Q: What does ML-r2SCAN meta-GGA give for a (001) slab of Zr2NpK2S6 (C2/m, monoclinic)?
A: The surface energy σ is 0.38 J m⁻².